{"compound": "La3Mg2Ge (lanthanum magnesium germanide)", "space_group": "P-3m1", "method": "ML-r2SCAN", "interband ε2 (3 eV)": 11}
{"compound": "Y2Mg2P3PtN2", "space_group": "I-4m2", "method": "ML-r2SCAN", "interband ε2 (3 eV)": 8}
{"compound": "Be2Ni6Ce", "space_group": "R3m", "method": "ML-r2SCAN", "interband ε2 (3 eV)": 15}
{"compound": "HfMn2RhB (hafnium manganese rhodium boride)", "space_group": "P4/mmm", "method": "ML-r2SCAN", "interband ε2 (3 eV)": 17}
{"compound": "PrRuGa3 intermetallic", "space_group": "Pm-3m", "method": "ML-r2SCAN", "interband ε2 (3 eV)": 15}
{"compound": "TiAlSi (titanium aluminum silicide)", "space_group": "P4/nmm", "method": "ML-r2SCAN", "interband ε2 (3 eV)": 18}
{"compound": "Y2Ag11Pd11 intermetallic", "space_group": "R3c", "method": "ML-r2SCAN", "interband ε2 (3 eV)": 11}
{"compound": "Y2ZnGa intermetallic", "space_group": "Fm-3m", "method": "ML-r2SCAN", "interband ε2 (3 eV)": 16}